These calculated values have been blurred a little, so none is exact.

Within approximate HSE06, the metastable transition level above valence band (+1/0) for F on O's site next to interstitial H in monoclinic ZrO2 (P21/c) comes to 2.64 eV.
In this work, the metastable transition level above valence band (-1/-2) for the vacancy–vacancy complex (V_O–V_O) in hafnium(IV) silicate (I4_1/amd) at the approximate HSE06 level is 6.36 eV.
The value we adopt for the approximate HSE06 metastable transition level above valence band (-1/-2) of the W–vacancy complex (W_Hf–V_Hf) in hafnium zirconate (Pc, ordered alloy structure) (remark: W_Hf–v_Hf can rearrange into a lower defect; a level of W_Hf–v_Hf may be missing) is about 2.1 eV.
For reference, the approximate r2SCAN metastable transition level above valence band (+1/0) for the Al–H complex (Al_Sc–H_i) in cubic scandium sesquioxide is 4.91 eV.
If you need the metastable transition level above valence band (+2/+1) for the F–H complex (F_O–H_i) in θ-aluminum(III) oxide (C2/m), approximate r2SCAN gives about 3.83 eV.
With the approximate HSE06 functional, the metastable transition level above valence band (+4/+3) for the Cu–S complex (Cu_Zn–S_O) in zincite (zinc monoxide) (remark: Cu_Zn–S_O(+4) may not be converged; Cu_Zn–S_O can rearrange into a lower defect) works out to 1.0 eV.
Property: metastable transition level above valence band (-1/-2); system: the F–Si complex (F_O–Si_La) in A-type lanthanum sesquioxide; approximate HSE06 value: 4.79 eV.
Our approximate HSE06 estimate of the metastable transition level above valence band (+1/0) for C on N's site next to C on N's site in Si2N2O (Cmc21) is about 1.17 eV.
Going by approximate r2SCAN, the metastable transition level above valence band (-1/-2) for F on O's site next to Y on Hf's site in HfSiO4 (I41/amd) (remark: the host may rearrange around F_O–Y_Hf(-2)) should be 4.1 eV.
In the approximate PBE0 description of N on O's site next to Ti on Hf's site in HfZrO4 (Pc, an ordered alloy), the metastable transition level above valence band (+2/+1) is 2.11 eV.
The short answer is that the approximate HSE06 metastable transition level above valence band (+1/0) for C on P's site next to Cd on In's site in zinc-blende InP (F-43m) (remark: C_P–Cd_In can rearrange into a lower defect) is 0.2 eV.
At the approximate HSE06 level, the metastable transition level above valence band (+1/0) for the vacancy–H complex (V_Si–H_i) in sinoite (disilicon dinitride oxide) (remark: the host may rearrange around v_Si–H_i(+1); the host may rearrange around v_Si–H_i(0); v_Si–H_i(0) may not be converged) is 1.6 eV.
Based on approximate HSE06, the metastable transition level above valence band (0/-1) for the Si–vacancy complex (Si_Sc–V_O) in cubic scandium sesquioxide is estimated at about 4.71 eV.
